Estimated by a model fitted to DFT

According to ML-predicted r2SCAN+rVV10, TiIr$_3$(110) on top of PbO(100) (remark: this method failed a lab check: work of separation) has a work of separation of 1.34 J/m2. At the ML-predicted r2SCAN+rVV10 level, Sb$_2$S$_3$(100) on top of LaN(100) shows a work of separation of 0.67 J/m2. According to ML-predicted r2SCAN+rVV10, ErNiSb(110) on top of cubic CuI(110) has a work of separation of 1.48 J/m2. According to ML-predicted r2SCAN+rVV10, PdHg(111) on top of MgCu$_2$(100) has a work of separation of 2.83 J/m2. According to ML-predicted r2SCAN+rVV10, Ru$_5$Si$_3$(110) on top of KZnF$_3$(110) (remark: this method failed a lab check: work of separation) has a work of separation of 0.86 J/m2. According to ML-predicted r2SCAN+rVV10, RhSi(111) on top of Co$_2$B(101) has a work of separation of 4.02 J/m2. According to ML-predicted r2SCAN+rVV10, Pm-3m YMg(100) on P6/mmm LaCu2(10-11) has a work of separation of 1.99 J/m2. According to ML-predicted r2SCAN+rVV10, Ir(001) in contact with TiO$_2$(101) (rutile type) (remark: this method failed a lab check: a work of adhesion's change between two substrates) has a work of separation of 2.06 J/m2.